Estimated by a model fitted to DFT

Formula	Theory	Remark	Work of separation [J/m²]
C2/m CoGe(100) on R-3m RbHoS2(10-14)	ML-r2SCAN+rVV10	this method failed a lab check: work of separation	0.88
P42/mnm IrO2(100) on Fm-3m YN(100)	ML-r2SCAN+rVV10	this method failed a lab check: work of separation	1.67
Pm-3m ScPt3(100) on Fm-3m Fe3Al(100)	ML-r2SCAN+rVV10	-	5.17
Fm-3m K2PdCl6(110) on P-3m1 CaMg2N2(0001)	ML-r2SCAN+rVV10	-	1.17
hexagonal HfB2 (11-20) on top of D03-ordered Fe3Al (100)	ML-r2SCAN+rVV10	-	4.8
MoSi-terminated Mo3Si (001)/Ru (0001) interface	ML-r2SCAN+rVV10	this method has passed no lab check, and failed one on pairs that react	4.91
WO2 (111)/Al (001) interface	ML-r2SCAN+rVV10	this method has passed no lab check, and failed one on pairs that react	1.91
Pm-3m VRh3(111) on Fm-3m HgF2(100)	ML-r2SCAN+rVV10	this method failed a lab check: work of separation	2.72
orthorhombic Pt2Ge3 (100) on top of rhombohedral LiPb (11-20)	ML-r2SCAN+rVV10	-	1.74
full-Heusler Co2FeAl (110) on top of rhombohedral KErS2 (10-14)	ML-r2SCAN+rVV10	this method failed a lab check: work of separation	1.16
cubic FeNi3 (110) on top of polar orthorhombic ZrO2 (110)	ML-r2SCAN+rVV10	this method failed a lab check: work of separation	2.52
Cmcm LaRh(010) on Fm-3m PrH2(111)	ML-r2SCAN+rVV10	-	1.02
CuAu(101) on W2C(111) (ζ-Fe2N structure)	ML-r2SCAN+rVV10	this method has passed no lab check, and failed one on pairs that react	2.97
hexagonal SrAs (10-10) on top of orthorhombic Ag2SeO4 (011)	ML-r2SCAN+rVV10	-	1.73